Q: What does ML-r2SCAN give for YCu₂GaSi (space group I4mm)?
A: The bulk modulus is 115 GPa.

Task: estimate the ML-r2SCANh result for MgZn3Si4As8 (space group P-4) (remark: without LO-TO splitting).
Answer: top optical phonon 416 cm⁻¹

Q: What does ML-r2SCAN give for MgIn₂TeS₆ (space group Cm)?
A: The mean electron mass is 0.52 electron masses.

Task: estimate the ML-r2SCAN+rVV10 result for Cs₃Cd₃Bi₂₅Sb₂ (space group P2₁/m).
Answer: predicted band gap 0.05 eV